Machine-learning estimates, not calculations

[ML-predicted r2SCAN+rVV10] SrHg(111) (Pm-3m) with an Au(100) (Fm-3m) overlayer: work of separation = 2.1 J/m²
[ML-predicted r2SCAN+rVV10] AgAuF4(112) (I4/mcm) with a CaI2(0001) (P-3m1) overlayer: work of separation = 0.2 J/m²